Estimated by a model fitted to DFT

* fluorite-type PrH<sub>2</sub>(110)/cubic MgAl<sub>2</sub>O<sub>4</sub>(110): ML-r2SCAN+rVV10 (remark: this method failed a lab check: work of separation) interfacial work of separation 1.44 J m-2
* P-31c Ti3O(0001) on Fm-3m Co2MnSi(111): ML-r2SCAN+rVV10 interfacial work of separation 4.87 J m-2
* cubic YPd<sub>3</sub>(100)/cubic PbTiO<sub>3</sub>(110): ML-r2SCAN+rVV10 (remark: this method failed a lab check: work of separation) interfacial work of separation 2.12 J m-2
* trigonal TiTe<sub>2</sub>(0001)/tetragonal TeO<sub>2</sub>(101): ML-r2SCAN+rVV10 (remark: this method failed a lab check: work of separation) interfacial work of separation 0.24 J m-2
* CrB-type TaB(001)/cubic CaSe(100): ML-r2SCAN+rVV10 (remark: this method failed a lab check: work of separation) interfacial work of separation 1.63 J m-2
* delafossite CuCrO<sub>2</sub>(01-12)/cubic KZnF<sub>3</sub>(110): ML-r2SCAN+rVV10 interfacial work of separation 0.84 J m-2
* Rh2O3(100) (Pbcn) on a Cu2ZnGeS4(001) (I-42m) substrate: ML-r2SCAN+rVV10 interfacial work of separation 1.54 J m-2
* MAX-phase V<sub>2</sub>GaC(0001)/hexagonal Ho(10-10): ML-r2SCAN+rVV10 interfacial work of separation 3.39 J m-2
* marcasite-type CuSe<sub>2</sub>(010)/triclinic HfZrO<sub>4</sub>(001) [baddeleyite (001)]: ML-r2SCAN+rVV10 (remark: this method failed a lab check: work of separation) interfacial work of separation 0.49 J m-2
* Pmmn Ag3Sn(021) on I4/m Ti5Te4(110): ML-r2SCAN+rVV10 interfacial work of separation 0.85 J m-2
* rhombohedral SnSb<sub>2</sub>Te<sub>4</sub>(0001)/hexagonal CdS(0001)B: ML-r2SCAN+rVV10 interfacial work of separation 0.34 J m-2
* hexagonal NiSb(10-10)/orthorhombic RuP<sub>2</sub>(010): ML-r2SCAN+rVV10 (remark: this method failed a lab check: work of separation) interfacial work of separation 1.92 J m-2
* orthorhombic Mo<sub>2</sub>C(101)/cubic Fe(111): ML-r2SCAN+rVV10 interfacial work of separation 4.56 J m-2
* 1T'-MoTe<sub>2</sub>(001)/hexagonal TaB<sub>2</sub>(0001): ML-r2SCAN+rVV10 interfacial work of separation 1.74 J m-2
* C15 YRh<sub>2</sub>(111)/cubic ZrRh<sub>3</sub>(111): ML-r2SCAN+rVV10 interfacial work of separation 4.01 J m-2
* hcp Lu(0001)/hexagonal MoTe<sub>2</sub>(0001): ML-r2SCAN+rVV10 (remark: this method failed a lab check: work of separation) interfacial work of separation 1.95 J m-2